Estimated by a model fitted to DFT

crystal, functional, work of separation [J/m²]
cubic Al(111) deposited on hexagonal YbSi2(10-11), ML-predicted r2SCAN+rVV10, 1.44
tetragonal Cu2S(100) deposited on cubic AlP(110), ML-predicted r2SCAN+rVV10, 0.92
orthorhombic V2MoO8(010) deposited on rhombohedral SrCN2(11-20), ML-predicted r2SCAN+rVV10, 0.91
cubic LiAlSi(110) deposited on tetragonal BaCu2O2(001), ML-predicted r2SCAN+rVV10, 1.55